ML-r²SCAN+rVV10 with HSE06 band edges predicts that I4/mmm Pt2Si(101) on F-43m BAs(111)A, fit 3 (remark: this method failed a lab check) has a φ_Bn of 1.44 eV.
ML-HSE06+SOC predicts that the junction between In0.0625Al0.3125Ga0.625Sb and InAs0.375P0.375Sb0.25, coherently strained to (001)-oriented In0.125Al0.875Sb (remark: this method failed a lab check) has a valence band step from InAs0.375P0.375Sb0.25 to In0.0625Al0.3125Ga0.625Sb of 0.29 eV.
ML-DFT-r2SCAN predicts that radium selenide (RaSe) (No. 225) (temperature: 300) has an isotropic average of the lattice thermal conductivity tensor at 300 K without isotopic disorder (phonon Boltzmann equation, r2SCAN meta-GGA) of 6.6 W m⁻¹ K⁻¹.
ML-HSE06+SOC predicts that the junction between In0.5Al0.3125Ga0.1875As and Al0.375In0.625As, coherently strained to (110)-oriented In0.625Al0.375As (remark: this method failed a lab check) has a valence band step from In0.625Al0.375As to In0.5Al0.3125Ga0.1875As of 0.04 eV.
ML-r²SCAN+rVV10 predicts that a-BaCaGaOx (Ba:Ca:Ga = 59:27:14) (remark: a learned potential made the glass) has a formation energy E_f of -2.78 eV/atom.
ML-DFT-r2SCAN predicts that K12LaNd3V8O32 (No. 15) has a conduction-band effective mass of 7.7 m₀.
ML-DFT-r2SCAN predicts that Ti in dilute solid solution in zirconium (Zr) (No. 194) has an enthalpy of solution from the pure element of 0.26 eV.
ML-DFT-r2SCAN predicts that Sc2Cu2Cl5F5 (No. 56) has a conduction-band effective mass of 16.5 m₀.
an ML model of the study of a defect (r²SCAN+rVV10, against HSE06's band edges) gives a N-for-S substitution in SrSI (No. 12) (remark: further charges may be stable) a defect formation energy at mid-gap under the most favorable growth conditions of 3.87 eV.
ML-HSE06+SOC predicts that the junction between GaSb0.625P0.375 and Al0.9375In0.0625As, coherently strained to (001)-oriented InSb (remark: this method failed a lab check) has a valence band step from In0.0625Al0.9375As to GaP0.375Sb0.625 of 0.54 eV.
ML-DFT-r2SCAN gives the (01-12) surface plane of NaAgF2 (sodium silver fluoride) (No. 166) a specific surface energy of 0.39 J m⁻².
ML-DFT-HSE06 gives PtC10N2H10Br4 (No. 12) an estimated band gap of 2.52 eV.
ML-DFT-HSE06 gives Cs2LaGdS4 (cesium lanthanum gadolinium sulfide) (No. 164) an estimated band gap of 3.24 eV.
an ML model of a dielectric-dependent hybrid+SOC predicts that the junction between CaZrO3 and KNbO3, coherently strained to (001)-oriented Ba0.5Sr0.5TiO3 (remark: this method failed a lab check) has a conduction band step from CaZrO3 to KNbO3 of -2.89 eV.
ML-r²SCAN+rVV10 gives a Ti2C(111)/CuGaS2(101) stack (remark: this method failed a lab check) a work of separation W_sep of 3.14 J m⁻².
ML-DD-RSH-CAM gives Sb on Sn's site in Mg2SnSiAs4 (I-4) (remark: further charges may be stable) a (+1/0) CTL above the VBM of 1.60 eV.